These calculated values have been blurred a little, so none is exact.

Turning to the S_{O}–F_{O} pair in zinc(II) oxide, the approximate DFT-HSE06 binding energy (positive if they attract) (between neutral defects) amounts to about -0.1 eV.
Going by approximate DFT-HSE06, the binding energy (positive if they attract) (between neutral defects) for the Zn_{Ga}–Si_{Ga} pair in monoclinic gallia should be 3.3 eV.
With approximate DFT-HSE06, the binding energy (positive if they attract) (between neutral defects) for the Zr_{Hf}–Mg_{Hf} pair in ferroelectric orthorhombic hafnium dioxide (remark: the host may rearrange around Mg_Hf(0)) is about 0.7 eV.
Checked the approximate DFT-HSE06 binding energy (positive if they attract) (between neutral defects) for the v_{As}–Mg_{Ga} pair in gallium(III) arsenide (remark: v_As can rearrange into a lower defect) and got 1.41 eV.
Approximate DFT-HSE06 predicts the binding energy (positive if they attract) (between neutral defects) for the Ga_{Cd}–As_{Te} pair in cadmium(II) telluride to be 2.0 eV.
For the S_{Si}–Au_{Si} pair in elemental silicon, the approximate DFT-HSE06 binding energy (positive if they attract) (between neutral defects) is 2.41 eV.
The entry for the Y_{Hf}–Y_{Hf} pair in polar orthorhombic hafnium dioxide (No. 29) records the approximate DFT-HSE06 binding energy (positive if they attract) (between neutral defects) as 0.07 eV.
For the binding energy (positive if they attract) (between neutral defects) of the Si_{B}–B_{N} pair in h-boron nitride, approximate DFT-HSE06 yields 2.15 eV.
Based on approximate DFT-HSE06, the binding energy (positive if they attract) (between neutral defects) for the Li_{Zn}–F_{O} pair in monoclinic indium gallium zinc oxide (No. 10, ordered alloy structure) is estimated at 2.7 eV.
